formula  symmetry  method  remark  result
CeBiMgSe4  P2/m  ML-r²SCAN+rVV10  -  rigidity modulus 26 GPa
I41md NbAs(101) on P-3m1 SrMg2As2(10-11)  -  ML-r²SCAN+rVV10 with HSE06 band edges  this method failed a lab check  Schottky barrier to the conduction band 0.7 eV